Estimated by a model fitted to DFT

{"compound": "AlB2 (0001) (P6/mmm) on B6As (01-12) (R-3m)", "method": "ML-estimated r²SCAN+rVV10", "remark": "this method failed a lab check: work of separation", "W_sep [J/m2]": 2.95}
{"compound": "ScGe (111) (Cmcm) on Ta3AlC2 (0001) (P6_3/mmc)", "method": "ML-estimated r²SCAN+rVV10", "W_sep [J/m2]": 3.62}
{"compound": "Fm-3m La(100) on Pmc21 AlGaN2(110) [wurtzite (10-10)]", "method": "ML-estimated r²SCAN+rVV10", "remark": "this method failed a lab check: work of separation", "W_sep [J/m2]": 2.39}
{"compound": "Co2Al9 (101) (P2_1/c) on ZrO2 (101) (P4_2/nmc)", "method": "ML-estimated r²SCAN+rVV10", "remark": "this method failed a lab check: work of separation", "W_sep [J/m2]": 1.61}